Learned estimates of DFT results for known or invented materials (not simulated directly)

Ac3ScP2N6 [Pnma], neutral Ac vacancy, Ac-rich
functional: ML-DFT (r2SCAN)
formation energy E_f: 5.9 eV

Co₂Zn₉ [P2₁/c], point defect V(Zn)[0], at the Zn-rich extreme
functional: ML-DFT (r2SCAN)
formation energy E_f: 0.8 eV

Ge(SO₃)₂ [P2₁/c], point defect V(O)[0], at the O-rich extreme
functional: ML-DFT (r2SCAN)
formation energy E_f: 3.1 eV

TaPdCu₄ [F4̄3m], point defect V(Ta)[0], at the Ta-rich extreme
functional: ML-DFT (r2SCAN)
formation energy E_f: 1.6 eV

NiAlCrO₄ [P4₁22], point defect V(O)[0], at the O-rich extreme
functional: ML-r2SCAN+U
formation energy E_f: 5.9 eV

BaBiVO₅ [P1̄], point defect v(V)[0], at the V-rich extreme
functional: ML-DFT (r2SCAN)
formation energy E_f: 11.9 eV

Nb₅GaGe₂ [I4/mcm], point defect V(Nb)[0], at the Nb-rich extreme
functional: ML-DFT (r2SCAN)
formation energy E_f: 2.4 eV

cobalt metagermanate (CoGeO₃) [R3c], point defect V(O)[0], at the O-rich extreme
functional: ML-DFT (r2SCAN)
formation energy E_f: 4.6 eV